KTa0.5Sb0.5O3/SrZr0.25Hf0.75O3 on LSAT(001)
functional: an ML model of a dielectric-dependent hybrid + SOC
remark: this method failed a lab check
CBO (SrZr0.25Hf0.75O3 − KTa0.5Sb0.5O3): 0.98 eV

β-Al0.5In0.5GaO3/β-(Al0.75Ga0.25)2O3 heterostructure on β-Al0.5Ga1.5O3(010)
functional: an ML model of a dielectric-dependent hybrid + SOC
remark: this method failed a lab check
CBO (β-Al1.5Ga0.5O3 − β-Al0.5In0.5GaO3): 1.69 eV

Ba0.5Sr0.5Hf0.5Ti0.5O3/SrSnO3 heterostructure on SrTiO3(001)
functional: an ML model of a dielectric-dependent hybrid + SOC
remark: this method failed a lab check
CBO (SrSnO3 − Ba0.5Sr0.5Hf0.5Ti0.5O3): -0.40 eV

β-Al0.5In0.25Ga1.25O3/β-Al1.25In0.25Ga0.5O3 heterostructure on β-Ga2O3(001)
functional: an ML model of a dielectric-dependent hybrid + SOC
remark: this method failed a lab check
CBO (β-Al1.25In0.25Ga0.5O3 − β-Al0.5In0.25Ga1.25O3): 0.47 eV

NaSbO3/PbHfO3 heterostructure on KTaO3(001)
functional: an ML model of a dielectric-dependent hybrid + SOC
remark: this method failed a lab check
CBO (PbHfO3 − NaSbO3): 1.62 eV

BaZr0.5Ti0.5O3/NaSbO3 heterostructure on CaTiO3(001)
functional: an ML model of a dielectric-dependent hybrid + SOC
remark: this method failed a lab check
CBO (NaSbO3 − BaZr0.5Ti0.5O3): -1.30 eV

β-(Al0.625Ga0.375)2O3/β-(In0.25Ga0.75)2O3 heterostructure on β-AlGaO3(001)
functional: an ML model of a dielectric-dependent hybrid + SOC
remark: this method failed a lab check
CBO (β-In0.5Ga1.5O3 − β-Al1.25Ga0.75O3): -1.65 eV

KTa0.25Nb0.75O3/CaTi0.5Zr0.5O3 heterostructure on NaNbO3(001)
functional: an ML model of a dielectric-dependent hybrid + SOC
remark: this method failed a lab check
CBO (CaTi0.5Zr0.5O3 − KTa0.25Nb0.75O3): 1.64 eV